TiGe3TeO7 in Immm was studied in ML-DFT-r2SCAN, where its mean κ_lat at 300 K with no phonon–isotope scattering (r2SCAN phonon BTE) equals 9.0 W/m·K.
Within ML-r²SCAN+rVV10, monoclinic Al1 Ga1 Se1 Te3 Zn1 in P21/m, monoclinic (T = 300 K) is found to have a lattice thermal conductivity κ_pure of isotopically pure material of 5.3 W/m·K.